Q: What does ML-r²SCAN give for Y3Rh3In (space group Im-3m)?
A: The ω_p is 3.45 eV.

Q: What does ML-r2SCAN+rVV10 give for R-3m LiRhO2(10-14) on P63/mmc BN(0001) (remark: this method failed a lab check)?
A: The work of separation is 0.52 J/m².

Q: What does ML-r²SCAN give for CaNdY7Ru4 (space group C2/m)?
A: The ω_p is 2.09 eV.

Task: estimate the ML-r²SCAN result for the (111) surface of TlCsH4 (space group F-43m).
Answer: surface energy γ 0.08 J/m²

Q: What does ML-r2SCAN+rVV10 give for K3La2YS6 (space group C2/m)?
A: The incompressibility is 43.8 GPa.

Task: estimate the ML-r2SCAN+rVV10 with HSE06 band edges result for Fm-3m KF(100) on Pnma LaRhO3(110), fit 2.
Answer: valence band offset of the film with respect to the substrate -4.32 eV

Task: estimate the ML-r2SCAN+rVV10 with HSE06 band edges result for the Sb (0001)/ZnO (10−10) (wurtzite structure) interface.
Answer: n-type barrier height 0.42 eV

Task: estimate the ML-r²SCAN result for the (010) surface of Lu2ScGa3W2N10 (space group Pccm).
Answer: surface energy γ 1.17 J/m²

Task: estimate the ML-r2SCAN+U result for MgTcO4 (space group P2_1/c).
Answer: incompressibility 113 GPa

Q: What does ML-r²SCAN give for Ti8PdAg3 (space group P4/mmm)?
A: The rigidity modulus is 54 GPa.

Task: estimate the ML-r2SCAN+rVV10 result for amorphous La35B5C60 (at.%, 2.921 g/cm3) (remark: a learned potential made the glass).
Answer: Young modulus 154 GPa

Task: estimate the ML-r2SCAN, over all directions result for BiInSe (space group C2/m).
Answer: m_e* 0.146 mₑ